{"compound": "amorphous Al61Mg23Ti12S4 oxide", "method": "ML-DFT-HSE06", "remark": "a learned potential made the glass", "estimated gap with tail states [eV]": 4.57}
{"compound": "amorphous Se29Ga13Te58", "method": "ML-DFT-HSE06", "remark": "a learned potential made the glass", "estimated gap without tail states [eV]": 1.30}
{"compound": "amorphous Al54Ta23Si23 oxide", "method": "ML-DFT-r2SCAN", "remark": "a learned potential made the glass", "estimated gap with tail states [eV]": 3.86}
{"compound": "a-Ge34Te28Se22P16", "method": "ML-r2SCAN+D3", "remark": "a learned potential made the glass", "estimated gap without tail states [eV]": 1.11}
{"compound": "a-SrO-Sc2O3-SiO2 (molar ratio 55.3:17.6:27.1)", "method": "ML-DFT-HSE06", "remark": "a learned potential made the glass", "estimated gap with tail states [eV]": 4.97}
{"compound": "amorphous Ba69As31 oxide", "method": "ML-DFT-HSE06", "remark": "a learned potential made the glass", "estimated gap with tail states [eV]": 4.29}
{"compound": "a-Al2O3-SiO2-Y2O3 (26.1 mol% SiO2 and 5.2 mol% Y2O3, balance Al2O3)", "method": "ML-DFT-r2SCAN", "remark": "a learned potential made the glass", "estimated gap with tail states [eV]": 4.29}
{"compound": "amorphous Si59Y41 oxynitride with 11% N", "method": "ML-DFT-r2SCAN", "remark": "a learned potential made the glass", "estimated gap with tail states [eV]": 4.02}
{"compound": "a-S48Ge40Ga9Si3", "method": "ML-r2SCAN+D3", "remark": "a learned potential made the glass", "estimated gap without tail states [eV]": 1.64}
{"compound": "a-Si0.63Al0.33Y0.04O1.23N0.39", "method": "ML-DFT-HSE06", "remark": "a learned potential made the glass", "estimated gap with tail states [eV]": 4.71}
{"compound": "amorphous Mg65Al24Hf11 oxide", "method": "ML-DFT-r2SCAN", "remark": "a learned potential made the glass", "estimated gap with tail states [eV]": 3.73}
{"compound": "amorphous SrO-doped SiO2 (18 mol% SrO)", "method": "ML-DFT-r2SCAN", "remark": "a learned potential made the glass", "estimated gap with tail states [eV]": 4.36}
{"compound": "a-Se60Si27Ga13", "method": "ML-DFT-HSE06", "remark": "a learned potential made the glass", "estimated gap without tail states [eV]": 2.68}
{"compound": "a-Al2O3-Ta2O5-Ga2O3 (molar ratio 56:26:18)", "method": "ML-DFT-r2SCAN", "remark": "a learned potential made the glass", "estimated gap with tail states [eV]": 3.90}
{"compound": "a-Se43Sb23Te21Ge13", "method": "ML-DFT-HSE06", "remark": "a learned potential made the glass", "estimated gap without tail states [eV]": 1.79}
{"compound": "a-Te75As19Ge6", "method": "ML-DFT-HSE06", "remark": "a learned potential made the glass", "estimated gap without tail states [eV]": 1.25}
{"compound": "a-Ta2O5-GeO2 (molar ratio 46:54)", "method": "ML-DFT-HSE06", "remark": "a learned potential made the glass", "estimated gap with tail states [eV]": 4.77}
{"compound": "a-Si0.76Sc0.17La0.07O1.3N0.39", "method": "ML-DFT-HSE06", "remark": "a learned potential made the glass", "estimated gap with tail states [eV]": 4.55}
{"compound": "a-S36As27Se25Ge12", "method": "ML-DFT-HSE06", "remark": "a learned potential made the glass", "estimated gap without tail states [eV]": 2.59}
{"compound": "a-SrO-SiO2-TiO2 (molar ratio 60:33:7)", "method": "ML-DFT-r2SCAN", "remark": "a learned potential made the glass", "estimated gap with tail states [eV]": 3.72}
{"compound": "amorphous Sc2O3/Al2O3-doped TeO2 (5.5 mol% Sc2O3 and 5 mol% Al2O3)", "method": "ML-DFT-HSE06", "remark": "a learned potential made the glass", "estimated gap with tail states [eV]": 3.48}
{"compound": "a-Mg0.68Si0.29Ti0.03O1.15N0.11", "method": "ML-DFT-HSE06", "remark": "a learned potential made the glass", "estimated gap with tail states [eV]": 4.29}
{"compound": "a-Si0.59Ca0.32La0.09O1.38N0.17", "method": "ML-DFT-r2SCAN", "remark": "a learned potential made the glass", "estimated gap with tail states [eV]": 3.75}
{"compound": "a-As45S35Se20", "method": "ML-DFT-HSE06", "remark": "a learned potential made the glass", "estimated gap without tail states [eV]": 2.40}
{"compound": "a-Ti0.44Si0.34Sc0.22O1.15N0.49", "method": "ML-DFT-HSE06", "remark": "a learned potential made the glass", "estimated gap with tail states [eV]": 3.17}
{"compound": "amorphous As20Sb22Se58", "method": "ML-DFT-HSE06", "remark": "a learned potential made the glass", "estimated gap without tail states [eV]": 1.95}
{"compound": "a-Te59Sb24Si17", "method": "ML-r2SCAN+D3", "remark": "a learned potential made the glass", "estimated gap without tail states [eV]": 1.19}
{"compound": "a-Te52Sb25S21As2", "method": "ML-r2SCAN+D3", "remark": "a learned potential made the glass", "estimated gap without tail states [eV]": 1.00}
{"compound": "amorphous Mg78As22 oxide", "method": "ML-DFT-r2SCAN", "remark": "a learned potential made the glass", "estimated gap with tail states [eV]": 3.41}
{"compound": "amorphous S97Ta3 oxynitride with 23% N", "method": "ML-DFT-r2SCAN", "remark": "a learned potential made the glass", "estimated gap with tail states [eV]": 2.83}
{"compound": "amorphous TiO2-doped SiO2 (3 mol% TiO2)", "method": "ML-DFT-r2SCAN", "remark": "a learned potential made the glass", "estimated gap with tail states [eV]": 4.50}
{"compound": "amorphous Ge28As16Te56", "method": "ML-DFT-HSE06", "remark": "a learned potential made the glass", "estimated gap without tail states [eV]": 1.30}